amorphous GeAsTeSe (atomic ratio Ge:As:Te:Se = 10:50:9:31) was studied in ML-r²SCAN+D3 (remark: a learned potential made the glass), where its per-atom formation energy equals 0.02 eV/atom.
Within ML-r²SCAN, orthorhombic Pb2TiO4 in Pbam is found to have an isotropic average of the lattice thermal conductivity tensor at 300 K without isotopic disorder (phonon Boltzmann equation, r2SCAN meta-GGA) of 1.96 W/(m K).